Calculated results with some random noise added

approximate hybrid DFT (HSE06) gives the In–Sc complex (InHf–ScHf) in monoclinic hafnium dioxide (P2₁/c, No. 14) a transition level below conduction band (0/-1) of 4.85 eV.
approximate hybrid DFT (HSE06) predicts that In on Ga's site next to Li on Ga's site in wurtzite GaN (P63mc) has a transition level below conduction band (0/-1) of 2.63 eV.